All values below are estimates from a machine-learned model of what the named method would give, not calculations or measurements. Some random noise has been added.

When a substitutional N atom at the interface of AuSn on Si(110) (remark: an idealized interface) is treated with estimated r2SCAN, the energy of segregation (dopant at the optimal interface site minus dopant in the semiconductor) is -2.35 eV.
In estimated r2SCAN, the segregation energy (negative when the best interface site is more stable than a site inside the semiconductor) associated with the N interstitial at the boundary between Si(111) and a film of Ni3Sn4 (relaxed from COD 2106093) (remark: an idealized interface) is about -1.68 eV.
For the best-site segregation energy (interface minus semiconductor interior) of an interstitial Pd atom at the interface that SiGe(001) forms with CuGa2 (relaxed from COD 1524302) (remark: an idealized interface), estimated r2SCAN yields -1.9 eV.
Method: estimated r2SCAN; property: segregation energy (best interface site versus semiconductor bulk, negative values favour pile-up); structure: Bi on a host lattice site at the interface of SiGe(001) with an overlayer of Hf2Si (remark: an idealized interface); value: -1.20 eV.
The value we adopt for the estimated r2SCAN dopant segregation energy (best interface site relative to the semiconductor interior, negative if the interface is preferred) of one Ga atom in place of a host Si atom placed at the In-on-Si(110) interface (remark: an idealized interface) is about -1.0 eV.
Q: What is the estimated r2SCAN segregation energy (energy change on moving the dopant from inside the semiconductor to its most stable interface site) for the Hf5Ge3/SiGe(001) heterointerface hosting an extra Zn atom between lattice sites (remark: an idealized interface)? A: -2.02 eV.
The predicted segregation energy (minimum dopant energy over interface sites minus its energy within the semiconductor) for Ge at a site normally held by Si at the interface between NbCrN and Si(001) (remark: an idealized interface), using estimated r2SCAN, is 0.00 eV.
The table lists the estimated r2SCAN segregation energy for an extra Al atom between lattice sites at the plane of contact between ScPt3 and Si(111) (remark: an idealized interface) as -3.5 eV.
In this work, the solute segregation energy (energy with the dopant at its preferred interface site less that with it in the semiconductor) for the Pd2Si/SiGe(110) heterointerface hosting a single Sb atom replacing Si (remark: an idealized interface) at the estimated r2SCAN level is -1.3 eV.
We consider an interface between amorphous AlO1.29N0.14 and Si(001) containing the Na_i defect (remark: an idealized interface; a learned potential made the glass), for which the estimated r2SCAN segregation energy (dopant energy at the best interface site minus that inside the semiconductor) is about -3.0 eV.
Note that the estimated r2SCAN dopant segregation energy for In on a host lattice site where ZrC meets Si(110) (remark: an idealized interface) is -1.4 eV.
Question: For the In-on-Si substitution at the interface of Si(110) with an overlayer of Ga (remark: an idealized interface), what is the segregation energy per atom (most stable interface position minus a position inside the semiconductor) in estimated r2SCAN? Answer: -0.73 eV.
Density functional theory with estimated r2SCAN puts the best-site segregation energy (interface minus semiconductor interior) for an interface between Sr (fcc) and Si(001) containing an extra Ti atom between lattice sites (remark: an idealized interface) at about -1.4 eV.
